# Surrogate-model predictions for real and hypothetical materials

According to ML-r2SCAN, a crystalline Hf3YN4 electrode on amorphous HfO2 (remark: a learned potential made the glass; this method failed a lab check) has an effective work function of 3.37 eV.
According to ML-r2SCAN+U, YZnF6 (space group P-1, triclinic) (for T = 300 K) has an isotopically pure lattice thermal conductivity of 2.06 W/(m K).
At the ML-r2SCAN+U level, GaZn5S8 (space group F-43m, cubic) (remark: without LO-TO splitting) shows a highest zone-center phonon of 374 cm-1.
At the ML-r2SCAN level, La3Ba2N4 (space group C2/m, monoclinic) shows a formation energy of -1.14 eV/atom.
At the ML-HSE06, on the structure from r2SCAN+U level, La3ScBi2O9 (space group Amm2) shows an electronic permittivity of 4.47.
According to ML-HSE06, HgRaBaTeO6 (space group R-3, rhombohedral) has an estimated band gap of 1.90 eV.
At the ML-r2SCAN+rVV10 level, CuInSe2 (110) grown on Ti4O5 (100) (remark: this method failed a lab check) shows a work of separation of 1.66 J/m².
According to ML-HSE06, interstitial hydrogen in TiPbO3 (space group P4mm, tetragonal) (remark: further charges may be stable) has a transition level above valence band (+1/0) of 2.66 eV.